Surrogate-model predictions

{"formula": "Hf(10-11) [P63/mmc]/HoHg(100) [Pm-3m] junction", "xc": "ML-estimated r²SCAN+rVV10", "W_sep [J m⁻²]": 2.9}
{"formula": "BaGeO3(001) [P212121]/Bi2Te3(0001) [R-3m] junction", "xc": "ML-estimated r²SCAN+rVV10", "W_sep [J m⁻²]": 0.3}
{"formula": "R3m MoS2(0001) on R-3m GeSb2Te4(0001)", "xc": "ML-estimated r²SCAN+rVV10", "W_sep [J m⁻²]": 0.3}
{"formula": "Pm-3m LaB6(111) on P6/mmm BaAg5(0001)", "xc": "ML-estimated r²SCAN+rVV10", "W_sep [J m⁻²]": 1.6}
{"formula": "Sr(001) in contact with Sc-terminated ScB2(11−21)", "xc": "ML-estimated r²SCAN+rVV10", "remark": "this method has passed no lab check, and failed one on pairs that react", "W_sep [J m⁻²]": 1.2}
{"formula": "Co2Si(100) [Pnma]/DyCl3(021) [Cmcm] junction", "xc": "ML-estimated r²SCAN+rVV10", "remark": "this method failed a lab check: work of separation", "W_sep [J m⁻²]": 1}
{"formula": "Pm(0001) [P63/mmc]/Cu2ZnSiS4(010) [Pmn21] junction", "xc": "ML-estimated r²SCAN+rVV10", "remark": "this method failed a lab check: work of separation", "W_sep [J m⁻²]": 1.9}
{"formula": "ScN(100) [Fm-3m]/LiCl(100) [Fm-3m] junction", "xc": "ML-estimated r²SCAN+rVV10", "W_sep [J m⁻²]": 0.4}
{"formula": "Pd(110) [Fm-3m]/Sb(01-15) [R-3m] junction", "xc": "ML-estimated r²SCAN+rVV10", "W_sep [J m⁻²]": 3.2}
{"formula": "CoPt(101) [P4/mmm]/Al2O3(0001) [R-3c] junction", "xc": "ML-estimated r²SCAN+rVV10", "remark": "this method failed a lab check: work of separation", "W_sep [J m⁻²]": 1.6}
{"formula": "In(101) in contact with NbSi2(11−21)", "xc": "ML-estimated r²SCAN+rVV10", "remark": "this method has passed no lab check, and failed one on pairs that react", "W_sep [J m⁻²]": 1.9}
{"formula": "V(110) in contact with WSi2(101)", "xc": "ML-estimated r²SCAN+rVV10", "remark": "this method has passed no lab check, and failed one on pairs that react", "W_sep [J m⁻²]": 4.5}